Estimated by a model fitted to DFT

surrogate r²SCAN+rVV10 run on tetragonal Cu₂CdSiTe₄(001) with a cubic MgPd(110) overlayer (remark: this method failed a lab check: work of separation) finished: W_sep = 1.1 J/m^2
surrogate r²SCAN+rVV10 run on antiperovskite Sr₃BiN(110) with a rhombohedral BiAlO₃(11-20) overlayer finished: W_sep = 1.45 J/m^2
surrogate r²SCAN+rVV10 run on tetragonal CuGaSe₂(101) with an orthorhombic SrN₆(011) overlayer finished: W_sep = 0.4 J/m^2
surrogate r²SCAN+rVV10 run on Heusler Co₂MnSn(110) with a cubic LiZn(110) overlayer finished: W_sep = 2.88 J/m^2
surrogate r²SCAN+rVV10 run on paraelectric BaAl₂O₄(0001) with a hexagonal LaGa₂(0001) overlayer (remark: this method failed a lab check: work of separation) finished: W_sep = 1.54 J/m^2
surrogate r²SCAN+rVV10 run on cubic CoGa(110) with a Pu2C3-type Y₂C₃(110) overlayer finished: W_sep = 2.61 J/m^2
surrogate r²SCAN+rVV10 run on cubic LiZn(111) with a bcc Li(110) overlayer finished: W_sep = 1.08 J/m^2
surrogate r²SCAN+rVV10 run on tetragonal MoSi₂(101) with a tetragonal TaAs(103) overlayer finished: W_sep = 2.17 J/m^2
surrogate r²SCAN+rVV10 run on bcc Li(110) with a trigonal TiSe₂(0001) overlayer finished: W_sep = 1.9 J/m^2
surrogate r²SCAN+rVV10 run on orthorhombic SrZnO₂(001) with an orthorhombic YSi(111) overlayer (remark: this method failed a lab check: work of separation) finished: W_sep = 1.64 J/m^2
surrogate r²SCAN+rVV10 run on trigonal Ti₆O(0001) with a rutile IrO₂(100) overlayer finished: W_sep = 7.08 J/m^2
surrogate r²SCAN+rVV10 run on monoclinic Ga₂O₃(100) with a rhombohedral Ti₈C₅(01-12) overlayer (remark: this method failed a lab check: work of separation) finished: W_sep = 2.47 J/m^2
surrogate r²SCAN+rVV10 run on Pm-3m HfIr3(111) on Fm-3m Au(111) finished: W_sep = 3.71 J/m^2
surrogate r²SCAN+rVV10 run on P63/mmc NiSb(10-10) on I4/mcm TiSb2(110) finished: W_sep = 1.62 J/m^2
surrogate r²SCAN+rVV10 run on tetragonal CuInS₂(101) with a tetragonal ZrH₂(101) overlayer (remark: this method failed a lab check: work of separation) finished: W_sep = 1.47 J/m^2
surrogate r²SCAN+rVV10 run on cubic NaBr(110) with a trigonal Cs₂PtC₂(10-10) overlayer finished: W_sep = 0.26 J/m^2